Surrogate-model predictions

At the ML-HSE level, the Sr_Ti-Ge_Ti associate in tetragonal SrTiO3 shows a binding energy (Fermi level at the host's own trapped hole's level, positive means attraction) of 0.18 eV.

According to ML-HSE, the Cr_i-C_i associate in 4H-SiC has a binding energy ((C_i-Cr_i)⁻¹ from C_i⁻¹ + Cr_i⁰, positive means attraction) of 2.86 eV.

At the ML-predicted HSE level, the Mn_Zr-Mg_Hf associate in ordered Hf0.5Zr0.5O2 [Pc] (an ordered alloy) shows a binding energy ((Mg_Hf-Mn_Zr)⁺¹ from Mg_Hf⁰ + Mn_Zr⁺¹, positive means attraction) of 0.85 eV.

At the ML-predicted HSE level, the Ga_O-Cu_Zn associate in wurtzite ZnO shows a binding energy ((Cu_Zn-Ga_O)⁺¹ from Cu_Zn⁰ + Ga_O⁺¹, positive means attraction) of 1 eV.

At the surrogate HSE level, the O_i-Ti_Ge associate in diamond-cubic Ge shows a binding energy (neutral pair from neutral constituents, positive means attraction) of 0.57 eV.

According to surrogate HSE, the N_i-Zr_Zn associate in zinc-blende ZnSe has a binding energy ((Zr_Zn-N_i)⁺¹ from Zr_Zn⁺² + N_i⁻¹, positive means attraction) of 1.48 eV.

According to surrogate HSE, As on N's site next to Be on Al's site in wurtzite AlN [P63mc] has a binding energy ((As_N-Be_Al)⁺³ from As_N⁺³ + Be_Al⁰, positive means attraction) of 2.83 eV.

According to ML-estimated HSE, Hf on O's site next to W on Hf's site in monoclinic HfO2 [P21/c] has a binding energy (Fermi level in the middle of the gap, positive means attraction) of 0.8 eV.

According to ML-estimated HSE, the N_As-Al_As associate in zinc-blende AlAs [F-43m] has a binding energy (Fermi level at the valence band maximum, positive means attraction) of 0.37 eV.

According to ML-predicted HSE, the complex formed by a substitutional Zn atom and a substitutional vanadium atom in C [Fd-3m] has a binding energy (Fermi level at the conduction band minimum, positive means attraction) of 0.06 eV.

According to ML-HSE, the Li_Al-F_O associate in α-Al2O3 [R-3c] has a binding energy ((F_O-Li_Al)⁻¹ from F_O⁺¹ + Li_Al⁻², positive means attraction) of 1.51 eV.

According to ML-HSE, Sc on Ge's site next to Si on Ge's site in alpha-quartz GeO2 [P3121] has a binding energy ((Sc_Ge-Si_Ge)⁰ from Sc_Ge⁰ + Si_Ge⁰, positive means attraction) of 0.31 eV.

According to ML-predicted HSE, the S_N-Nb_Ga associate in wurtzite GaN [P63mc] has a binding energy (neutral pair from neutral constituents, positive means attraction) of 0.38 eV.

According to estimated HSE, the C_i-P_Te associate in zinc-blende CdTe [F-43m] has a binding energy (neutral pair from neutral constituents, positive means attraction) of 1.17 eV.

According to surrogate HSE, Ag on In's site next to Ag on In's site in InGaZnO4 [P2/m] (an ordered alloy) has a binding energy ((Ag_In-Ag_In)⁻² from Ag_In⁻¹ + Ag_In⁻¹, positive means attraction) of 0.11 eV.

At the ML-HSE level, the Y_Sn-Ta_Sn associate in rutile SnO2 shows a binding energy (neutral pair from neutral constituents, positive means attraction) of 2.88 eV.

According to ML-HSE, the O_i-La_Si associate in beta-Si3N4 has a binding energy ((La_Si-O_i)⁻¹ from La_Si⁻¹ + O_i⁰, positive means attraction) of 1.15 eV.

According to surrogate HSE, the Si_Ga-Mg_Ga associate in zinc-blende GaSb [F-43m] has a binding energy ((Mg_Ga-Si_Ga)⁰ from Mg_Ga⁻¹ + Si_Ga⁺¹, positive means attraction) of 0.26 eV.

At the ML-predicted HSE level, the Zr_In-Mn_In associate in c-In2O3 shows a binding energy (Fermi level at the host's own trapped hole's level, positive means attraction) of -0.55 eV.

At the surrogate HSE level, the Sc_Be-K_Be associate in α-BeO shows a binding energy ((K_Be-Sc_Be)⁰ from K_Be⁻¹ + Sc_Be⁺¹, positive means attraction) of 0.97 eV.

At the estimated HSE level, C on O's site next to a vacancy of Ti in rutile TiO2 [P42/mnm] shows a binding energy ((C_O-v_Ti)⁰ from C_O⁺⁴ + v_Ti⁻⁴, positive means attraction) of 2.6 eV.

At the ML-HSE level, Li on Zr's site next to P on O's site in monoclinic ZrO2 [P21/c] shows a binding energy (neutral pair from neutral constituents, positive means attraction) of 6.81 eV.

At the ML-predicted HSE level, the Mg_Mo-Ca_Mo associate in molybdenite (MoS2) [P63/mmc] shows a binding energy ((Ca_Mo-Mg_Mo)⁰ from Ca_Mo⁰ + Mg_Mo⁰, positive means attraction) of 1.64 eV.

According to surrogate HSE, the K_In-F_P associate in zinc-blende InP [F-43m] has a binding energy (Fermi level at the valence band maximum, positive means attraction) of 1.68 eV.

According to estimated HSE, the S_O-Ca_Si associate in α-quartz SiO2 has a binding energy ((Ca_Si-S_O)⁻¹ from Ca_Si⁻¹ + S_O⁰, positive means attraction) of 2.18 eV.

According to ML-HSE, the F_Si-Ag_Si associate in diamond cubic Si [Fd-3m] has a binding energy ((Ag_Si-F_Si)⁺¹ from Ag_Si⁰ + F_Si⁺¹, positive means attraction) of 2.78 eV.

According to ML-HSE, the Mn_i-P_N associate in h-BN [P63/mmc] has a binding energy (Fermi level at the valence band maximum, positive means attraction) of 0.34 eV.

At the surrogate HSE level, Mg on Ga's site next to a vacancy of Ga in CuAu-I ordered InGaAs2 [P-4m2] (an ordered alloy) shows a binding energy ((Mg_Ga-v_Ga)⁻¹ from Mg_Ga⁻¹ + v_Ga⁻¹ + h⁺, positive means attraction) of 0.25 eV.

According to ML-estimated HSE, the Li_i-Sn_Ga associate in β-Ga2O3 has a binding energy (Fermi level at the conduction band minimum, positive means attraction) of -0.27 eV.

At the ML-predicted HSE level, Hf on Y's site next to interstitial K in cubic Y2O3 [Ia-3] shows a binding energy ((Hf_Y-K_i)⁺² from Hf_Y⁺¹ + K_i⁺¹, positive means attraction) of -0.07 eV.